HfNa5Mg2 (Pbam) by ML-r2SCAN meta-GGA -> enthalpy of formation 0.16 eV per atom